Calculated results with some random noise added

approximate HSE06 gives a complex of a Sn_C substitution and a C vacancy in diamond (C) a pair binding energy at total charge +2 of 9.41 eV.
approximate HSE06 predicts that a Sc_Hf substitution paired with an extra, interstitial H atom in monoclinic HfO2 has a binding energy for E_F pinned at the conduction band's bottom of 0.13 eV.
approximate HSE06 predicts that Ca at a site normally held by La with F substituting for O as its nearest neighbour in rhombohedral LaAlO3 has a binding energy at E_F = mid-gap of 0.15 eV.
approximate HSE06 predicts that F in place of one O atom beside C substituting for Si in α-quartz SiO2 (remark: the host may rearrange around F_O(0)) has a fixed-charge binding energy (q = 0) of 2.31 eV.
approximate HSE06 gives a nearest-neighbor pair of W at an In site and F at an O site in InGaZnO4 (space group P2/m) (an ordered alloy) a binding energy, neutral complex from neutral partners of -0.23 eV.
approximate HSE06 predicts that the nearest-neighbour pair of F occupying one C site and the N interstitial in 4H-SiC (remark: F_C–N_i(+2) can rearrange into a lower defect; F_C–N_i can rearrange into a lower defect; N_i can rearrange into a lower defect) has a charge-conserving binding energy for F_C(+2) + N_i(0) → F_C–N_i(+2) of 3.17 eV.
approximate HSE06 predicts that a nearest-neighbor pair of Te substituting for Si and a Sb_Si substitution in diamond cubic Si (space group Fd-3m) has an association energy for Sb_Si(+1) + Te_Si(0) + e⁻ → Sb_Si–Te_Si(0) of 0.3 eV.
approximate HSE06 gives B on the Al site paired with an Al vacancy in wurtzite AlN (remark: B_Al–v_Al(+3) can rearrange into a lower defect; the host may rearrange around B_Al–v_Al(+3); B_Al–v_Al can rearrange into a lower defect; v_Al can rearrange into a lower defect) a complex binding energy, B_Al(+1) + v_Al(+1) + h⁺ → B_Al–v_Al(+3) of 0.71 eV.
approximate HSE06 gives oxygen on the phosphorus site paired with a vacancy on the indium site in zinc-blende InP (remark: O_P–v_In can rearrange into a lower defect; v_In can rearrange into a lower defect) a complex binding energy for total charge -2 of 2.06 eV.
approximate HSE06 predicts that a N vacancy beside Mg replacing a B atom in h-BN (space group P63/mmc) has a binding energy (positive if they attract) (Mg_B(-1) + v_N(-1) → Mg_B–v_N(-2)) of 2.57 eV.
approximate HSE06 predicts that a complex of P on the Si site and an extra, interstitial H atom in HfSiO4 (space group I41/amd) (remark: the host may rearrange around P_Si–H_i(-6); some electrons of P_Si–H_i(-6) may be the host's own; P_Si–H_i(-6) may not be converged; some electrons of P_Si(-5) may be the host's own; P_Si(-5) may not be converged) has a binding energy (positive if they attract) (P_Si(-5) + H_i(-1) → P_Si–H_i(-6)) of -0.21 eV.
approximate HSE06 predicts that the La_Sr-V_O pair in tetragonal SrTiO3 (space group I4/mcm) (remark: sensitive to the host's soft mode; the perfect host can distort, which the reference lacks) has a Fermi-level-dependent binding energy at the host's own trapped hole's level of 0.21 eV.
approximate HSE06 predicts that Al on La's site next to Sr on La's site in hexagonal La2O3 has a charge-neutral pair binding energy of 0.11 eV.
approximate HSE06 gives In substituting for Ga as a nearest neighbour of substitutional As on the N site in wurtzite GaN (space group P63mc) a binding energy (positive if they attract) (Fermi level at mid-gap) of -0.39 eV.
approximate HSE06 gives an extra H atom between lattice sites directly beside an interstitial H atom in ZnTe (space group F-43m) a complex binding energy, H_i(-1) + H_i(+1) → H_i–H_i(0) of 2.61 eV.
approximate HSE06 predicts that C at an O site next to N in place of one O atom in beta-Ga2O3 (space group C2/m) has a charge-conserving binding energy for C_O(0) + N_O(-1) → C_O–N_O(-1) of 1.51 eV.